Rough figures, taken from calculations and perturbed at random

4H-SiC, arsenic in place of one silicon atom paired with a carbon atom at an interstitial site; approximate HSE06; binding energy (positive if they attract) (As_Si(+1) + C_i(+2) → As_Si–C_i(+3)): -1.73 eV
wurtzite GaN in P63mc, C_Ga-N_i complex; approximate HSE06; complex binding energy, C_Ga(+1) + N_i(0) → C_Ga–N_i(+1): 2.15 eV
wurtzite ZnO, Cl_O-S_O complex; approximate HSE06; binding energy in the neutral charge state: 0.47 eV
HfO2 in Pca21, nearest-neighbour configuration of a single Hf vacancy and a vacancy left by a missing O atom; approximate HSE06 (remark: v_Hf(-4) may not be converged; v_Hf can rearrange into a lower defect); binding energy for E_F pinned at mid-gap: 3.05 eV